glassy Ba₀.₉₄Zn₀.₀₆O by ML-r2SCAN+rVV10 (remark: a learned potential made the glass) → ρ 5.53 g/cm3
glassy Sb₆₀Sn₇Te₃₃ by ML-r2SCAN+rVV10 (remark: a learned potential made the glass) → ρ 6.12 g/cm3
glassy Se₄₉Si₅₁ by ML-r2SCAN+rVV10 (remark: a learned potential made the glass) → ρ 3.21 g/cm3
glassy Hf₀.₃₈Ge₀.₃₂Te₀.₁₉Nb₀.₁₁O₂.₀₅₅ by ML-r2SCAN+rVV10 (remark: a learned potential made the glass) → ρ 6.17 g/cm3